{"formula": "Zr6O11", "sg": "Pmm2, #25", "xc": "ML-r²SCAN", "electron effective mass m* [m₀]": 1.90}
{"formula": "bismuth orthophosphate (BiPO4)", "sg": "P21/m, #11", "xc": "ML-r²SCAN", "electron effective mass m* [m₀]": 1.03}
{"formula": "KBiWMoO8", "sg": "C2", "xc": "ML-r2SCAN+rVV10", "electron effective mass m* [m₀]": 2.8}
{"formula": "RbRaC5N7", "sg": "R-3c, #167", "xc": "ML-r²SCAN", "electron effective mass m* [m₀]": 1.23}
{"formula": "K2LiVO4", "sg": "Pbca, #61", "xc": "ML-r²SCAN", "electron effective mass m* [m₀]": 14.1}
{"formula": "neodymium(III) iodate (Nd(IO3)3)", "sg": "P21/c, #14", "xc": "ML-r²SCAN", "electron effective mass m* [m₀]": 2.36}
{"formula": "alpha-zirconium disulfate", "xc": "ML-r2SCAN+rVV10", "electron effective mass m* [m₀]": 1.77}
{"formula": "Li3Pr3Mg2Zr2O12", "sg": "P21/c, #14", "xc": "ML-r2SCAN+rVV10", "electron effective mass m* [m₀]": 1.66}
{"formula": "Na3IrOs2S12O6", "sg": "P-1, #2", "xc": "ML-r²SCAN", "electron effective mass m* [m₀]": 6.7}
{"formula": "Sr4Ni3Sb2O10", "sg": "C2/m, #12", "xc": "ML-r2SCAN+U", "electron effective mass m* [m₀]": 1.28}
{"formula": "Cs2ReCl5Br", "sg": "I4mm", "xc": "ML-r2SCAN+rVV10", "electron effective mass m* [m₀]": 4.1}
{"formula": "Hg2SrS2", "sg": "R-3m", "xc": "ML-r2SCAN+rVV10", "electron effective mass m* [m₀]": 0.208}
{"formula": "Pb4TiGe3O12", "sg": "R3m, #160", "xc": "ML-r²SCAN", "electron effective mass m* [m₀]": 0.59}
{"formula": "Bi2TiO5", "sg": "Pnma, #62", "xc": "ML-r²SCAN", "electron effective mass m* [m₀]": 0.96}
{"formula": "Sr16Ge15VO48", "sg": "P41212", "xc": "ML-r²SCAN", "electron effective mass m* [m₀]": 0.52}
{"formula": "Cs3KLa4Po8", "sg": "Fdd2, #43", "xc": "ML-r2SCAN+rVV10", "electron effective mass m* [m₀]": 0.62}
{"formula": "UW7Sb16O48", "sg": "P1", "xc": "ML-r2SCAN+U", "electron effective mass m* [m₀]": 13.8}
{"formula": "LiCuPO4", "sg": "Cmcm, #63", "xc": "ML-r2SCAN+U", "electron effective mass m* [m₀]": 8.3}
{"formula": "ZrSeTe", "sg": "P3m1, #156", "xc": "ML-r2SCAN+rVV10, without spin-orbit coupling, over all directions", "electron effective mass m* [m₀]": 0.61}
{"formula": "P18H17ClFNOS", "sg": "P21, #4", "xc": "ML-r2SCAN+rVV10", "electron effective mass m* [m₀]": 3.9}
{"formula": "K2NaGdO3", "sg": "Cmme, #67", "xc": "ML-r2SCAN+U", "electron effective mass m* [m₀]": 0.49}
{"formula": "Sr(SH)2·2H2O", "sg": "C2/m, #12", "xc": "ML-r2SCAN+rVV10", "electron effective mass m* [m₀]": 0.46}
{"formula": "HgTcBr6", "sg": "P-31m", "xc": "ML-r2SCAN+rVV10", "electron effective mass m* [m₀]": 4.4}
{"formula": "Sr2(HF)2(HF2)2(PF6)F", "sg": "P4122", "xc": "ML-r²SCAN", "electron effective mass m* [m₀]": 0.64}